Properties predicted by machine learning (not first-principles results)

Q: What does ML-r²SCAN+U give for MgNi4CoO8 (P-1, triclinic)?
A: The Js is 0.114 T.